| crystal | method | remark | work of separation [J/m²] |
|---|---|---|---|
| Mo(110) on MoO3(100) (molybdite structure) | ML-r2SCAN+rVV10 | this method failed a lab check | 2.56 |
| W(110) bonded to MoB2(01−12) | ML-r2SCAN+rVV10 | this method failed a lab check | 4.64 |
| Sr(001) bonded to PbWO4(101) | ML-r2SCAN+rVV10 | this method failed a lab check | 1.35 |
| Pt(001) on SrMoO4(001) (scheelite structure) | ML-r2SCAN+rVV10 | this method failed a lab check | 0.83 |